Surrogate-model predictions

At the ML-estimated r2SCAN+rVV10 level, the HfB₂(0001)/BaPdS₂(110) interface (remark: this method failed a lab check: work of separation) shows a work of interfacial separation of 3.2 J/m2. At the ML-estimated r2SCAN+rVV10 level, the rutile-structured MgF₂(100)–Au(001) interface (remark: this method failed a lab check: a work of adhesion's change between two substrates) shows a work of separation (WoS) of 0.4 J/m2. At the ML-estimated r2SCAN+rVV10 level, Pm-3m BaZrO3(110) on Fm-3m K2Te(110) shows a work of interfacial separation of 0.7 J/m2. According to ML-estimated r2SCAN+rVV10, the TiH₂(101)/SiC₂N₄(111) interface (remark: this method failed a lab check: work of separation) has a work of interfacial separation of 1.2 J/m2. According to ML-estimated r2SCAN+rVV10, P63/mcm Mn5Ge3(10-10) on F-43m BeTe(110) (remark: this method failed a lab check: work of separation) has a work of interfacial separation of 0.9 J/m2. According to ML-estimated r2SCAN+rVV10, the niobium monoxide-structured NbO(110)–K(110) interface (remark: this method has passed no lab check, and failed one on pairs that react) has a work of separation (WoS) of 0.9 J/m2. According to ML-estimated r2SCAN+rVV10, the ThSe(100)/PtGe₂(110) interface has a work of interfacial separation of 1.9 J/m2. At the ML-estimated r2SCAN+rVV10 level, the Ba₂ZnO₃(010)/AgGaSe₂(101) interface shows a work of interfacial separation of 0.7 J/m2. According to ML-estimated r2SCAN+rVV10, the PtIn₂(111)/YCu₅(101̄0) interface has a work of interfacial separation of 2.2 J/m2. At the ML-estimated r2SCAN+rVV10 level, the YPt₂(110)/BP(110) interface (remark: this method failed a lab check: work of separation) shows a work of interfacial separation of 2.7 J/m2. According to ML-estimated r2SCAN+rVV10, the As(0001)/RbLuO₂(0001) interface (remark: this method failed a lab check: work of separation) has a work of interfacial separation of 0.3 J/m2. At the ML-estimated r2SCAN+rVV10 level, the Cu₆Sn₅(100)/HgIn(011̄2) interface shows a work of interfacial separation of 1.4 J/m2. According to ML-estimated r2SCAN+rVV10, the PdHg(111)/YSe(100) interface has a work of interfacial separation of 1.9 J/m2. At the ML-estimated r2SCAN+rVV10 level, P63/mmc La(0001) on Pm-3n Nb3Au(111) shows a work of interfacial separation of 3 J/m2. According to ML-estimated r2SCAN+rVV10, the V(111)/CuMnAs(100) interface has a work of interfacial separation of 3.7 J/m2. At the ML-estimated r2SCAN+rVV10 level, the NiF₂(100)/InSb(100) interface shows a work of interfacial separation of 0.5 J/m2. According to ML-estimated r2SCAN+rVV10, the rhombohedral MoS₂(0001)/CaSe(100) interface has a work of interfacial separation of 0.3 J/m2. According to ML-estimated r2SCAN+rVV10, the Ta₃N₅(001)/MgSc₂S₄(110) interface has a work of interfacial separation of 1.1 J/m2. At the ML-estimated r2SCAN+rVV10 level, the Rb₂PtCl₆(111)/K₂Te(111) interface shows a work of interfacial separation of 0.3 J/m2. At the ML-estimated r2SCAN+rVV10 level, the WP₂(021)/tetragonal GeO₂(110) interface (remark: this method failed a lab check: work of separation) shows a work of interfacial separation of 0.7 J/m2. According to ML-estimated r2SCAN+rVV10, Rh(001) on Sr2TiO4(001) (K2NiF4 structure) (remark: this method failed a lab check: a work of adhesion's change between two substrates) has a work of separation (WoS) of 1.3 J/m2. At the ML-estimated r2SCAN+rVV10 level, the PdCoO₂(0001)/BaNiO₃(101̄0) interface (remark: this method failed a lab check: work of separation) shows a work of interfacial separation of 1.8 J/m2. At the ML-estimated r2SCAN+rVV10 level, Fm-3m Au(100) on Fm-3m K2PdCl6(100) (remark: this method failed a lab check: work of separation) shows a work of interfacial separation of 0.4 J/m2. According to ML-estimated r2SCAN+rVV10, the Nb₃Si(100)/Cu₂ZnGeS₄(001) interface (remark: this method failed a lab check: work of separation) has a work of interfacial separation of 2.5 J/m2.